Estimates, from a fitted model

# ML-estimated fusion temperature [kelvin]; ML-estimated Debye temperature [K]
CoTlZr, 1399 280
Ba0.6Sr0.4Br2, 1044 170
TaBaGa, 1360 170
CsPd, 802 110
PrMgO2, 2190 470
GdPd13, 1815 260
Sn2AsS2I3, 649 150
Hf2ON2, 2758 400